Neural-network predictions for known or invented materials (not first-principles results)

| formula | space group | functional | longitudinal wave velocity [km/s] |
|---|---|---|---|
| NiLa3Si2 | Pnma | ML-r2SCAN meta-GGA | 4.10 |